Machine-learning estimates, not calculations

Within ML-estimated HSE06, the La_Hf-Mo_Hf complex in monoclinic hafnium oxide [#14] (remark: shallow levels aren't counted) is found to have a double acceptor level (-1/-2) above Ev of 4.76 eV.